According to ML-r2SCAN meta-GGA, Ca2IrTaO6 [C2/m] has an index of refraction of 2.37.
According to ML-HSE06 hybrid DFT, triclinic Cs1 S3 Tl1 V1 [P1̄, #2] has an index of refraction of 2.23.
At the ML-r2SCAN+U and PBEsol+U level, monoclinic Ba3 O9 Ti1 W2 [C2, #5] shows an index of refraction of 3.06.
At the ML-HSE06 hybrid DFT level, Sr9Cr6MoW2O27 [P21/c] shows an index of refraction of 2.27.
According to ML-r2SCAN meta-GGA, triclinic Al18 Li3 N9 O25 Si5 [P1̄, #2] has an index of refraction of 1.76.
At the ML-r2SCAN meta-GGA level, rhombohedral F3 Mo1 O3 Rh3 [R3, #146] shows an index of refraction of 3.27.
At the ML-r2SCAN, of the electrons alone, at long wavelengths level, cubic Na3 P4 Tb3 [I4̄3d, #220] shows an index of refraction of 3.17.
According to ML-r2SCAN meta-GGA, orthorhombic Ba1 S4 Y2 [Pnma, #62] has an index of refraction of 2.33.
According to ML-r2SCAN, of the electrons alone, at long wavelengths, cubic Ba2 Ge1 [Fm3̄m, #225] has an index of refraction of 3.76.
According to ML-r2SCAN+U and HSE06, Zr11SiO24 [P1] has an index of refraction of 2.10.
According to ML-r2SCAN meta-GGA, YTmO3 [Pnma] has an index of refraction of 2.02.
According to ML-HSE06 hybrid DFT, trigonal Mo2 S1 Se3 [P3m1, #156] has an index of refraction of 3.53.
According to ML-r2SCAN meta-GGA, CaAl2O4 [R3m] has an index of refraction of 1.74.
According to ML-r2SCAN+U and HSE06, triclinic Al1 Ni1 O3 [P1̄, #2] has an index of refraction of 2.37.
According to ML-r2SCANh, of the electrons alone, at long wavelengths, TaAsO4 [Cc] has an index of refraction of 2.05.
According to ML-HSEsol, of the electrons alone, at long wavelengths, monoclinic Cu3 Ga2 In1 S3 Te3 [Pc, #7] has an index of refraction of 2.85.